Machine-learning estimates, not calculations

When orthorhombic TaB(001) deposited on orthorhombic FeAl₃Si₂(110) is calculated with surrogate r2SCAN+rVV10, the interface separation energy is 4.05 J m-2.
When tetragonal NbAs(001) deposited on cubic Fe₄N(100) is calculated with surrogate r2SCAN+rVV10, the interface separation energy is 4.64 J m-2.
We ran surrogate r2SCAN+rVV10 on hexagonal MgB₂(10-11) deposited on trigonal ThCu₂P₂(0001) (remark: this method failed a lab check: work of separation) and found that its interface separation energy is 1.48 J m-2.
We ran surrogate r2SCAN+rVV10 on P21/c MoO2(010) on P63/mmc WS2(0001) (remark: this method failed a lab check: work of separation) and found that its interface separation energy is 0.25 J m-2.
We ran surrogate r2SCAN+rVV10 on cubic ZrC(100) deposited on cubic LaH₂(110) and found that its interface separation energy is 1.32 J m-2.
We ran surrogate r2SCAN+rVV10 on hexagonal NbAu₂(10-10) deposited on cubic BP(100) (remark: this method failed a lab check: work of separation) and found that its interface separation energy is 4.38 J m-2.
We ran surrogate r2SCAN+rVV10 on Cu(001) in contact with Sc₂O₃(110) (remark: this method failed a lab check: a work of adhesion's change between two substrates) and found that its work of interfacial separation per unit area is 1.25 J m-2.
When hexagonal ZrTe(10-10) deposited on orthorhombic YSi(010) is calculated with surrogate r2SCAN+rVV10, the interface separation energy is 1.31 J m-2.
When P42/mnm Ti2N(111) on R-3c AlF3(10-14) is calculated with surrogate r2SCAN+rVV10 (remark: this method failed a lab check: work of separation), the interface separation energy is 1.43 J m-2.
We ran surrogate r2SCAN+rVV10 on TiSi₂(111) [Fddd] deposited on hexagonal K₃P(0001) (remark: this method failed a lab check: work of separation) and found that its interface separation energy is 0.8 J m-2.
When orthorhombic Ba₅Sb₄(100) deposited on orthorhombic MgB₄(101) is calculated with surrogate r2SCAN+rVV10, the interface separation energy is 1.62 J m-2.
We ran surrogate r2SCAN+rVV10 on rhombohedral Ti₂O₃(11-20) deposited on orthorhombic ScGe(010) and found that its interface separation energy is 1.47 J m-2.
We ran surrogate r2SCAN+rVV10 on cubic CoSi₂(110) deposited on cubic Ag(111) and found that its interface separation energy is 2.36 J m-2.
We ran surrogate r2SCAN+rVV10 on hexagonal HfB₂(0001) deposited on monoclinic Pt₃Si(11-1) and found that its interface separation energy is 5.68 J m-2.
We ran surrogate r2SCAN+rVV10 on hexagonal Ta₄AlC₃(0001) deposited on orthorhombic BaCu₂Se₂(101) (remark: this method failed a lab check: work of separation) and found that its interface separation energy is 2.61 J m-2.
When tetragonal Mo₅Si₃(101) deposited on trigonal GaPO₄(10-10) is calculated with surrogate r2SCAN+rVV10 (remark: this method failed a lab check: work of separation), the interface separation energy is 1.74 J m-2.
When tetragonal Fe₂B(001) deposited on cubic LaPb₃(100) is calculated with surrogate r2SCAN+rVV10, the interface separation energy is 2.48 J m-2.
We ran surrogate r2SCAN+rVV10 on cubic LaCd(111) deposited on rhombohedral Bi₂GeTe₄(0001) (remark: this method failed a lab check: work of separation) and found that its interface separation energy is 2.13 J m-2.
We ran surrogate r2SCAN+rVV10 on P63/mmc Ti2AlN(0001) on P312 SrGeTeO6(0001) (remark: this method failed a lab check: work of separation) and found that its interface separation energy is 0.52 J m-2.
When Pm-3m FeNi3(110) on Ama2 Sr2SnS4(100) is calculated with surrogate r2SCAN+rVV10 (remark: this method failed a lab check: work of separation), the interface separation energy is 1.52 J m-2.
We ran surrogate r2SCAN+rVV10 on cubic ScB₁₂(111) deposited on rhombohedral RbYS₂(10-14) (remark: this method failed a lab check: work of separation) and found that its interface separation energy is 0.95 J m-2.
We ran surrogate r2SCAN+rVV10 on orthorhombic Ta₃N₅(001) deposited on rhombohedral Al₆Ge₅(10-11) and found that its interface separation energy is 1.74 J m-2.
We ran surrogate r2SCAN+rVV10 on cubic Ti₃AlC(100) deposited on orthorhombic KCuO₂(010) (remark: this method failed a lab check: work of separation) and found that its interface separation energy is 0.55 J m-2.
We ran surrogate r2SCAN+rVV10 on trigonal BaMg₂Sb₂(10-11) deposited on hexagonal Sr₃GaN₃(10-11) and found that its interface separation energy is 1.03 J m-2.